Rough figures, taken from calculations and perturbed at random

approximate HSE06 run on wurtzite GaN (P63mc), F interstitial in the first coordination shell of a single P atom replacing N finished: transition level above valence band (+3/+1) = 0.84 eV
approximate HSE06 run on HfZrO4 (Pc), nearest-neighbour configuration of Ga at a site normally held by Hf and a single F atom replacing O, an ordered alloy (remark: the host may rearrange around F_O–Ga_Hf(-2)) finished: (0/-2) level measured from the valence band maximum = 5.09 eV
approximate HSE06 run on monoclinic HfO2, one Ti atom in place of a host Hf atom and a single F interstitial side by side (remark: Ti_Hf–F_i can rearrange into a lower defect) finished: ε(-1/-2) referenced to the valence band edge = 4.3 eV
approximate HSE06 run on 2H-WS2, C-on-S substitution immediately neighbouring substitutional C on the S site finished: E(0/-1) − E_VBM = 0.25 eV
approximate HSE06 run on alpha-quartz SiO2 (P3221), Al on Si's site next to interstitial K finished: ε(+1/0) above the valence band maximum = -0.07 eV
approximate HSE06 run on β-Ga2O3, Be_Ga-Be_Ga complex (remark: the host may rearrange around Be_Ga–Be_Ga(+1)) finished: E(+1/0) − E_VBM = 0.97 eV
approximate HSE06 run on bixbyite Sc2O3, N at a site normally held by O as a nearest neighbour of a vacancy left by a missing Sc atom finished: -3/-4 level relative to the VBM = 3.85 eV
approximate HSE06 run on α-Al2O3, complex of N replacing an O atom and a vacancy on the O site finished: transition level above valence band (+1/0) = 4.38 eV
approximate HSE06 run on wurtzite ZnO, Cu_Zn-H_i pair finished: ε(+1/0) referenced to the valence band edge = 1.4 eV
approximate HSE06 run on fluorite CaF2, Y_Ca-V_F complex finished: transition level for +2/+1 relative to the VBM = 7.73 eV
approximate HSE06 hybrid DFT run on 4H-silicon carbide, vanadium-for-Si substitution finished: ε(0/-) − E_v = 2 eV
approximate HSE06 run on monoclinic ZrO2, Sr on Zr's site next to a vacancy of O finished: location of ε(-1/-2) above the valence band edge = 4.27 eV